CuZn(110) on PtCoO2(01−12) (delafossite structure) by ML-r²SCAN+rVV10 (remark: this method failed a lab check) => wetting angle 71 degrees
film of Pb(111) on Ti-terminated Ti2SC(0001) by ML-r²SCAN+rVV10 (remark: this method failed a lab check) => wetting angle 0 degrees
film of Pt(111) on BaF2(111) by ML-r²SCAN+rVV10 (remark: this method failed a lab check) => wetting angle 136 degrees
In(101) on Al-ended Ti2AlC(0001) (211 MAX structure) by ML-r²SCAN+rVV10 (remark: this method failed a lab check) => wetting angle 0 degrees
Ga(010) on IrO2(110) (rutile structure) by ML-r²SCAN+rVV10 (remark: this method failed a lab check) => wetting angle 8 degrees
film of La(001) on MgGa2O4(001) by ML-r²SCAN+rVV10 (remark: this method failed a lab check) => wetting angle 39 degrees
film of Al(111) on MoB(112) by ML-r²SCAN+rVV10 (remark: this method failed a lab check) => wetting angle 0 degrees
film of CuZn(110) on NbN(001) by ML-r²SCAN+rVV10 (remark: this method failed a lab check) => wetting angle 82 degrees
film of Ni(001) on MoSi2(001) by ML-r²SCAN+rVV10 (remark: this method failed a lab check) => wetting angle 51 degrees
Cu(001) on MgF2(110) (rutile structure) by ML-r²SCAN+rVV10 (remark: this method failed a lab check) => wetting angle 135 degrees
film of Ta(110) on RuB2(110) by ML-r²SCAN+rVV10 (remark: this method failed a lab check) => wetting angle 38 degrees
film of Cu(001) on LaScO3(100) by ML-r²SCAN+rVV10 (remark: this method failed a lab check) => wetting angle 112 degrees
film of Ba(110) on Sr-terminated SrHfO3(101) by ML-r²SCAN+rVV10 (remark: this method failed a lab check) => wetting angle 2 degrees
film of Ba(110) on Y2SiO5(001) by ML-r²SCAN+rVV10 (remark: this method failed a lab check) => wetting angle 1 degrees
film of Au(111) on VSi2(0001) by ML-r²SCAN+rVV10 (remark: this method failed a lab check) => wetting angle 6 degrees
film of Co(0001) on RhSi(110) by ML-r²SCAN+rVV10 (remark: this method failed a lab check) => wetting angle 69 degrees